Values estimated by a neural network (not calculations)

Formula & Symmetry & System & Method & Remark & Result \\
\hline
orthorhombic copper divanadate & Fdd2 & - & ML-r2SCAN, with HSE06's ε∞ & - & static dielectric constant 10 \\
triclinic BaMgSiNi$_7$Ge & P$\bar{1}$ & - & ML-r2SCAN & - & incompressibility 99 GPa \\
amorphous Ge20Si9Sb3Ga59Se9 & - & - & an ML model of a learned potential & - & density 4.8 g/cm^3 \\
Pd (111) in contact with HfC (110) & - & - & ML-r2SCAN+rVV10 & this method failed a lab check & reversible work per unit area to separate the interface into two free surfaces 4.6 J/m² \\
orthorhombic copper tantalum sulfide(210) surface & Pmn2$_1$ & - & ML-r2SCAN & - & valence band maximum below the vacuum level 5.4 eV \\
Zr3Ba on amorphous HfO2 & - & - & ML-r2SCAN & a learned potential made the glass; this method failed a lab check & effective metal work function 3.2 eV \\
monoclinic WLa$_2$O$_5$ & P2$_1$/c & - & ML-HSE06 & - & predicted band-gap energy 1.3 eV \\
KCdIn2As3 & P42/mmc & (112) surface & ML-r2SCAN & - & valence band maximum below the vacuum level 4.4 eV \\
InAs0.9375Sb0.0625/Al0.4375Ga0.5625Sb on InAs(001) & - & - & ML-HSE06 + SOC & this method failed a lab check & hole barrier from InAs$_{0.9375}$Sb$_{0.0625}$ into Al$_{0.4375}$Ga$_{0.5625}$Sb -0.4 eV \\
monolayer ZrNCl on AuIn2(111) & - & - & ML-r2SCAN+rVV10 & - & unrelaxed interfacial cleavage energy 0.3 J/m² \\
BaFe12N5 & I4/mmm & - & ML-r2SCAN & - & direction-averaged coefficient of linear thermal expansion (CLTE) at 300 K 10 ×10⁻⁶ K⁻¹ \\
monoclinic SeSn$_2$As & Cm & - & ML-r2SCAN+rVV10 & - & predicted band-gap energy 0.0 eV \\